Machine-learning estimates for possibly hypothetical materials (not first-principles results).

With ML-r2SCAN+rVV10, we obtain for NbSSe2 (P2/m) a predicted energy band gap of 0.0 eV.